Estimated by a model fitted to DFT

{"formula": "TiGa₃ (112) [I4/mmm]/ZnSiN₂ (010) [Pna2₁] interface", "xc": "surrogate r2SCAN+rVV10", "remark": "this method failed a lab check: work of separation", "work of separation W_sep [J/m²]": 2.23}
{"formula": "BaSb₂O₆ (101̄2) [P3̄1m]/CoF₂ (100) [P4₂/mnm] interface", "xc": "surrogate r2SCAN+rVV10", "work of separation W_sep [J/m²]": 0.83}
{"formula": "Fe (110) [Im3̄m]/BaZnO₂ (101̄2) [P3₁21] interface", "xc": "surrogate r2SCAN+rVV10", "remark": "this method failed a lab check: work of separation", "work of separation W_sep [J/m²]": 2.07}
{"formula": "R-3m SrCN2(01-12) on Cmcm Ca3VN3(001)", "xc": "surrogate r2SCAN+rVV10", "work of separation W_sep [J/m²]": 1.01}
{"formula": "Ru (101̄1) [P6₃/mmc]/BaI₂ (100) [Pnma] interface", "xc": "surrogate r2SCAN+rVV10", "remark": "this method failed a lab check: work of separation", "work of separation W_sep [J/m²]": 0.93}
{"formula": "LaMg₃ (110) [Fm3̄m]/ZrGe₂ (001) [Cmcm] interface", "xc": "surrogate r2SCAN+rVV10", "work of separation W_sep [J/m²]": 2.3}
{"formula": "PbBrF (001) [P4/nmm]/HgCdTe₂ (001) [P4̄m2] [zincblende (100)] interface", "xc": "surrogate r2SCAN+rVV10", "work of separation W_sep [J/m²]": 0.19}
{"formula": "Sc₅Ge₃ (101̄0) [P6₃/mcm]/Cr₂AlC (0001) [P6₃/mmc] interface", "xc": "surrogate r2SCAN+rVV10", "work of separation W_sep [J/m²]": 4.02}